ML-r2SCAN+rVV10 with HSE06 band edges predicts that orthorhombic FeP2 (010) grown on 4H SiC (11-20) has a barrier height for holes going from the film to the substrate of 0.38 eV.
ML-DFT-PBEsol gives a (10-1) slab of monoclinic intermetallic SrMg11Ag (#12) an electron work function of 3.51 eV.
ML-DFT (r2SCAN) gives rhombohedral copper magnesium gallium oxide CuMg2GaO4 (#166) a modulus of rigidity of 82 GPa.
ML-DFT (r2SCAN) gives hexagonal intermetallic BaNi4Ga6 (#187) a bulk modulus K of 103 GPa.
ML-r2SCAN+rVV10 with HSE06 band edges predicts that Pnma NiSi(111) on Fm-3m RbBr(100) (remark: this method failed a lab check) has a ΦBn of 2.10 eV.
ML-DFT (r2SCAN) predicts that the amorphous SiO2/HfO2 interface modified by an oxide layer of 75 at.% Ac and 25 at.% Eu on a cation basis (remark: a learned potential made the glass; this method failed a lab check; the HfO2 is largely crystalline) has a ΔVT of -0.587 V.
ML-r2SCAN+rVV10 gives hexagonal actinium trichloride (#176) a CBM effective mass of 0.86 m0.
ML-DFT (r2SCAN) gives Pb4GaTi3 (P63/mmc) (remark: without LO-TO splitting) a top zone-centre optical mode of 239 cm^-1.
ML-DFT (r2SCAN) gives ScNi2Ga on CdSe(000-1) a γ_int of -0.81 J/m².
ML-r2SCAN+rVV10 gives rhombohedral oxygen (#166) a hole effective mass of 4.0 m0.
ML-DFT (r2SCAN) predicts that a-Zr0.39Si0.32B0.29O0.742N0.742 (remark: a learned potential made the glass) has a dielectric constant κ (static) of 13.7.
ML-HSE06 + SOC gives the interface of InAs with InSb0.3125P0.6875, strained to In0.75Al0.25As (001) (remark: this method failed a lab check) a barrier height for holes going from the first layer to the second layer of -0.15 eV.
ML-r2SCAN+rVV10 gives amorphous 46ZnO-15.5In2O3-29.8SnO2-8.7Al2O3 (mol%) (remark: a learned potential made the glass) a Young's modulus (Y) of 112 GPa.
ML-DFT (r2SCAN) predicts that Zr6Rh11 (Fddd) (remark: without LO-TO splitting) has a top zone-centre optical mode of 242 cm^-1.
ML-r2SCAN, quasi-harmonic to first order gives La3CoGe (P21/m) an average linear CTE at 300 K (r2SCAN) of 11.3 ×10⁻⁶ K⁻¹.
ML-r2SCAN+rVV10 gives monoclinic K2SnH16C16N10O6 (#12) a bulk modulus K of 17.1 GPa.